Machine-learning estimates for known or invented materials (not calculations).

Ca₈Ti₂P₂O₁₇ (No. 194) (300 K) was studied in ML-r²SCAN, where its thermal-conductivity-weighted median phonon group velocity equals 3.4 km/s.

Tl₂BeSnSe₄ (No. 82) was studied in ML-r2SCAN+rVV10 shifted to the HSE06 gap, where its estimated absorption edge offset above Eg equals 0.42 eV.